Machine-learning estimates, not calculations

{"formula": "cubic diamond (C)", "case": "nearest-neighbor Niᵢ–Ba(C) pair", "xc": "estimated hybrid DFT (HSE06)", "remark": "shallow levels aren't counted", "(2-/1-) defect level above the top of the valence band [eV]": 4.75}
{"formula": "bixbyite In₂O₃", "sg": "Ia3̄, no. 206", "case": "nearest-neighbor Ti(In)–Ag(In) pair", "xc": "ML-estimated hybrid DFT (HSE06)", "Eb (Ag(In)′ + Ti(In)• → (Ag(In)-Ti(In))×, positive means attraction) [eV]": 0.69}
{"formula": "2H-AlN", "case": "nearest-neighbor Se(N)–Ge(Al) pair", "xc": "estimated hybrid DFT (HSE06)", "Eb (EF = Ev + Eg/2, positive means attraction) [eV]": -0.58}
{"formula": "sinoite (Si₂N₂O)", "case": "nearest-neighbor Hᵢ–Hf(Si) pair", "xc": "surrogate hybrid DFT (HSE06)", "Eb (Hf(Si)× + Hᵢ• → (Hf(Si)-Hᵢ)•, positive means attraction) [eV]": 0.48}
{"formula": "alpha-Al₂O₃", "sg": "R3̄c, no. 167", "case": "nearest-neighbor Mo(Al)–Mg(Al) pair", "xc": "surrogate hybrid DFT (HSE06)", "Eb (Mg(Al)′ + Mo(Al)•• → (Mg(Al)-Mo(Al))•, positive means attraction) [eV]": 0.96}
{"formula": "4H-SiC", "sg": "P63mc", "case": "Cl on C's site next to Zr on C's site", "xc": "estimated hybrid DFT (HSE06)", "Eb (Cl(C)••• + Zr(C)• → (Cl(C)-Zr(C))••••, positive means attraction) [eV]": -0.51}
{"formula": "Al", "sg": "Fm3̄m, no. 225", "case": "diffusion of the Ga(Al)-V(Al) complex, fcc", "xc": "ML-estimated DFT (r2SCAN)", "migration barrier [eV]": 0.84}
{"formula": "wurtzite GaN", "sg": "P63mc", "case": "Be on Ga's site next to Zr on Ga's site", "xc": "ML-hybrid DFT (HSE06)", "Eb (Be(Ga)′ + Zr(Ga)• → (Be(Ga)-Zr(Ga))×, positive means attraction) [eV]": 0.6}
{"formula": "hexagonal La₂O₃", "case": "nearest-neighbor Ca(La)–B(La) pair", "xc": "ML-predicted hybrid DFT (HSE06)", "Eb (B(La)• + Ca(La)• → (B(La)-Ca(La))••, positive means attraction) [eV]": 0.75}
{"formula": "zinc-blende GaAs", "case": "defect pair of a vanadium interstitial and calcium on the gallium site", "xc": "ML-hybrid DFT (HSE06)", "remark": "shallow levels aren't counted", "(0/1+) defect level below the bottom of the conduction band [eV]": 0.62}
{"formula": "BeO", "sg": "P6₃mc, no. 186", "case": "diffusion of interstitial gallium, wurtzite, 1+ charge state", "xc": "surrogate DFT (r2SCAN)", "migration barrier [eV]": 0.87}
{"formula": "HfO₂", "sg": "Pca2₁, no. 29", "case": "nearest-neighbor Nᵢ–N(O) pair", "xc": "estimated hybrid DFT (HSE06)", "Eb (neutral defects, positive means attraction) [eV]": 1.8}
{"formula": "ordered Hf₀.₅Zr₀.₅O₂", "sg": "Pc, no. 7", "case": "nearest-neighbor Li(Hf)–Cd(Hf) pair, ordered alloy", "xc": "ML-hybrid DFT (HSE06)", "remark": "shallow levels aren't counted", "(5-/3-) defect level above the top of the valence band [eV]": 2.1}
{"formula": "ZnSe", "sg": "F4̄3m, no. 216", "case": "diffusion of interstitial palladium, zinc-blende, 1+ charge state", "xc": "ML-hybrid DFT (HSE06)", "migration barrier [eV]": 0.22}
{"formula": "baddeleyite (ZrO₂)", "case": "nearest-neighbor Fᵢ–W(Zr) pair", "xc": "ML-predicted hybrid DFT (HSE06)", "remark": "shallow levels aren't counted", "(1-/0) defect level below the bottom of the conduction band [eV]": 1.4}
{"formula": "beta-Ga₂O₃", "case": "nearest-neighbor Zn(Ga)–Mn(Ga) pair", "xc": "ML-predicted hybrid DFT (HSE06)", "remark": "shallow levels aren't counted", "(0/1+) defect level above the top of the valence band [eV]": 1.04}